{"formula": "Pnma SrZnO2(101) on P-1 HfZrO4(101) [baddeleyite (-101)]", "xc": "ML-r2SCAN+rVV10 with HSE06 band edges", "valence band lineup (film measured from the substrate) [eV]": 0.4}